A fitted model's guesses.

ML-DFT (r2SCAN) predicts that Sn₅S₂₅P₆ in No. 148 has a hole effective mass m_h* of 3.6 m0.
ML-r²SCAN+U+rVV10 and HSE06 gives MnS2O6F2 in P-3 an optical permittivity ε_opt of 2.25.
ML-r²SCAN+rVV10 with HSE06 band edges gives a vacancy on the potassium sublattice in Ag₃K₃P₂ in No. 166 (remark: further charges may be stable) an acceptor ionization energy (0/-) of 0.12 eV.
ML-DFT (r2SCAN) predicts that BiGa₆ThCeSb in No. 107 has a predicted band gap of 0.00 eV.
ML-r²SCAN+rVV10 predicts that Pd (111) covered by MgAg (100), lattice match 2 (remark: this method failed a lab check) has a work of separation of 3.28 J m⁻².
ML-DFT (r2SCAN) predicts that amorphous Al72Y28 oxide (remark: a learned potential made the glass) has a static dielectric constant ε_0 of 11.3.
ML-DFT (r2SCAN) predicts that the (101̄1) Sn₃Ni₆Co₂As surface in No. 143 has a surface energy σ of 1.30 J m⁻².
ML-r²SCAN+D3 gives amorphous S28Ga15Te57 (remark: a learned potential made the glass) a predicted E_gap (excl. tail states) of 0.96 eV.
ML-r²SCAN+rVV10 gives Ba₂GeSb₂ in No. 14 a formation enthalpy of -0.99 eV atom⁻¹.
ML-DFT (r2SCAN) gives Sn (tin) in No. 194 (remark: without LO-TO splitting) a top zone-centre optical mode of 153 1/cm.
ML-r²SCAN with HSE06 band edges predicts that a substitutional manganese impurity at the boron site in BeB₂TiO₆ in No. 146 (remark: further charges may be stable) has a (+/0) CTL above the VBM of 2.41 eV.
ML-hybrid DFT (HSE06) gives amorphous Al50Sr36Sb14 oxide (remark: a learned potential made the glass) a predicted E_g (with band tails) of 4.56 eV.
ML-DFT (r2SCAN) gives a neutral vacancy on the lanthanum sublattice in LaSr in No. 63 (under lanthanum-rich conditions) a defect formation enthalpy ΔH_f of 1.15 eV.
ML-r²SCAN+rVV10 with HSE06 band edges gives Ni(001) on Li2O(111) (antifluorite structure) a Schottky barrier Φ_n of 4.33 eV.
ML-DFT (r2SCAN) gives the (100) GaHo surface in No. 221 a work function of 3.90 eV.
an ML model of a dielectric-dependent hybrid + spin-orbit coupling predicts that the NaTaO₃/SrHfO₃ heterojunction, coherently strained to (001)-oriented CaTiO₃ (remark: this method failed a lab check) has a band offset CBM(SrHfO₃) − CBM(NaTaO₃) of 1.85 eV.
ML-DFT (r2SCAN) gives the (100) MoY₃O₇ surface in No. 2 an ionization potential (IP) of 3.39 eV.
ML-hybrid DFT (HSE06) predicts that amorphous As22Ge10S68 (remark: a learned potential made the glass) has a predicted E_gap (excl. tail states) of 2.96 eV.
ML-r²SCAN with HSE06 band edges gives a vacancy on the potassium sublattice in TiK₂As₂ in No. 72 (in the growth environment that most promotes this defect) (remark: further charges may be stable) a formation energy for E_F in the middle of the band gap of 0.55 eV.
ML-DFT (r2SCAN) gives SrAl2O4 in P21/c an average lattice thermal conductivity κ_L at 300 K without isotope scattering (Boltzmann transport equation, r2SCAN) of 2.27 W/(m·K).
ML-DFT (r2SCAN) gives K2Zn5BAs5 in R-3m (temperature: 300) an average lattice thermal conductivity κ_L at 300 K without isotope scattering (Boltzmann transport equation, r2SCAN) of 1.92 W/(m·K).
ML-HSE06 + spin-orbit coupling predicts that the In₀.₆₂₅Al₀.₁₈₇₅Ga₀.₁₈₇₅As/GaSb heterojunction, coherently strained to (001)-oriented In₀.₈₇₅Al₀.₁₂₅As (remark: this method failed a lab check) has a band offset VBM(In₀.₆₂₅Al₀.₁₈₇₅Ga₀.₁₈₇₅As) − VBM(GaSb) of -0.69 eV.
ML-r²SCAN+D3 gives Ge₀.₃Si₀.₀₆S₀.₆₄ glass (remark: a learned potential made the glass) an energy of formation (E_form) of -0.33 eV atom⁻¹.
ML-DFT (r2SCAN) predicts that crystalline Cr3Hf on amorphous HfO2 with 4.5 O/nm² between them (remark: a learned potential made the glass; this method failed a lab check) has a gate electrode EWF of 3.78 eV.
ML-r²SCAN+rVV10 predicts that NiSi₂ (111)/1L antimonene has a work of adhesion W_adh for rigid separation of 0.79 J m⁻².
ML-hybrid DFT (HSE06) gives Zn₃Ru₅Nb₅Li₂Sb₂ in No. 44 a predicted band gap of 0.38 eV.
ML-DFT (r2SCAN) gives Mn₂CrB₄ in No. 71 a predicted band gap of 0.00 eV.
ML-hybrid DFT (HSE06) predicts that Ta₃TiLaSr₄O₁₅ in No. 156 has an optical permittivity ε_opt of 4.32.
ML-DFT (r2SCAN) gives Zn₃Cu₂S₄ in No. 215 a predicted band gap of 1.02 eV.
an ML model of a learned potential gives Ta₀.₄₈Sr₀.₃₇La₀.₁₅O₁.₇₉ glass a mass per unit volume of 6.06 g/cm^3.
ML-DFT (r2SCAN) gives Si₀.₄₄La₀.₄Ga₀.₁₆O₁.₇₂ glass (remark: a learned potential made the glass) a static dielectric constant ε_0 of 12.9.
ML-DFT (r2SCAN) gives Ca3Au on H-terminated diamond(001) an energy per unit interface area of 0.73 J m⁻².